Machine-learning estimates, not calculations

Sc2O3 (Ia-3), Sb migration by the interstitial mechanism, bixbyite, charge +1 by estimated r2SCAN → energy barrier for diffusion (excluding formation) 1.22 eV
rutile GeO2, first-neighbour pair formed by Cu on the Ge sublattice and an extra O atom between lattice sites by estimated HSE06 (remark: shallow levels aren't counted) → ε(-2/-3) above the valence band maximum 2.66 eV
silicon, Fe interstitial in the first coordination shell of interstitial Na by ML-predicted HSE06 → reaction energy gain for Fe_i(0) + Na_i(+1) → Fe_i–Na_i(+1) 0.15 eV
3C-SiC, Cl on the C site paired with O substituting for Si by ML-HSE06 (remark: shallow levels aren't counted) → ε(+3/+2) referenced to the valence band edge 1.19 eV
rhombohedral perovskite LaAlO3, V_La defect in the first coordination shell of Sn at a site normally held by Al by ML-predicted HSE06 → energy released by the reaction Sn_Al(+1) + v_La(+1) → Sn_Al–v_La(+2) 0.27 eV
β-Si3N4, Ga_N substitution next to magnesium replacing a silicon atom by estimated HSE06 → binding energy (positive if they attract) (Ga_N(+3) + Mg_Si(0) → Ga_N–Mg_Si(+3)) 5.59 eV
germanium, first-neighbour pair formed by Zn substituting for Ge and an empty Ge lattice site by estimated HSE06 (remark: shallow levels aren't counted) → position of the -2/-3 level above the VBM 0.64 eV
ZnTe (F-43m), complex of substitutional aluminum on the zinc sublattice and selenium on the tellurium site by estimated HSE06 → binding energy (positive if they attract) (between neutral defects) 0.17 eV